Rough figures, taken from calculations and perturbed at random.

In this work, the E_bind (positive = bound) for (Ca_Hf–In_Hf)[0] formed from Ca_Hf[0] + In_Hf[0] for the indium-calcium pair (In_Hf–Ca_Hf) in monoclinic HfO2 (No. 14) (remark: the host may rearrange around Ca_Hf–In_Hf(0); the host may rearrange around Ca_Hf(0)) at the approximate PBE0 level is 1.03 eV.
The entry for the vacancy-niobium pair (V_Sn–Nb_Sn) in rutile SnO2 (remark: Nb_Sn–v_Sn can rearrange into a lower defect; v_Sn(-4) may not be converged; v_Sn can rearrange into a lower defect) records the approximate HSE06 hybrid DFT E_bind (positive = bound) for (Nb_Sn–V_Sn)[3−] formed from Nb_Sn[+] + V_Sn[4−] as 3.1 eV.
The approximate PBE0 number for the E_bind (positive = bound) for (S_O–Si_Hf)[8+] formed from S_O[8+] + Si_Hf[0] of the silicon-sulfur pair (Si_Hf–S_O) in m-HfO2 (remark: the host may rearrange around S_O–Si_Hf(+8); S_O–Si_Hf(+8) may not be converged; S_O(+8) may not be converged; a level of S_O–Si_Hf may be missing) is about 3.6 eV.
We report the approximate r2SCAN meta-GGA E_bind (positive = bound) for (Ge_Si–Na_i)[+] formed from Ge_Si[0] + Na_i[+] for Ge on Si's site next to interstitial Na in diamond cubic Si (Fd-3m) as about 0.0 eV.
Based on approximate HSE06 hybrid DFT, the E_bind (positive = bound) for (V_O–V_O)[2+] formed from V_O[0] + V_O[2+] for an oxygen divacancy (V_O–V_O) in zircon-type HfSiO4 is estimated at about 0.94 eV.
The predicted E_bind (positive = bound) for (Y_Al–V_N)[3+] formed from Y_Al[0] + V_N[3+] for the vacancy-yttrium pair (V_N–Y_Al) in wurtzite AlN (No. 186), using approximate HSE06 hybrid DFT, is 1.12 eV.
The value we adopt for the approximate HSE06 hybrid DFT E_bind (positive = bound) for Fermi energy at the valence band edge of Ag on Cd's site next to Cl on Te's site in zinc-blende CdTe (F-43m) is 0.47 eV.
What does approximate PBE0 give for the E_bind (positive = bound) for (C_O–Y_Zr)[3−] formed from C_O[2−] + Y_Zr[−] of C on O's site next to Y on Zr's site in monoclinic ZrO2 (P21/c)? -0.83 eV.
When the zinc-lithium pair (Zn_Ga–Li_Ga) in β-Ga2O3 (No. 12) (remark: the host may rearrange around Li_Ga–Zn_Ga(+1)) is treated with approximate r2SCAN meta-GGA, the E_bind (positive = bound) for (Li_Ga–Zn_Ga)[+] formed from Li_Ga[+] + Zn_Ga[0] is 0.0 eV.
Approximate HSE06 hybrid DFT | the hydrogen-vacancy pair (H_i–V_Si) in 3C-SiC (No. 216) (remark: v_Si–H_i can rearrange into a lower defect; v_Si can rearrange into a lower defect) | E_bind (positive = bound) for (V_Si–H_i)[0] formed from V_Si[−] + H_i[+] | about 4.0 eV
We consider the tellurium-oxygen pair (Te_As–O_As) in cubic AlAs (remark: the host may rearrange around O_As–Te_As(0)), for which the approximate r2SCAN meta-GGA E_bind (positive = bound) for (O_As–Te_As)[0] formed from O_As[−] + Te_As[+] is about 1.1 eV.
In this work, the E_bind (positive = bound) for (Mg_Ga–O_As)[0] formed from Mg_Ga[−] + O_As[+] for the oxygen-magnesium pair (O_As–Mg_Ga) in zinc-blende GaAs at the approximate r2SCAN meta-GGA level is about 1.2 eV.
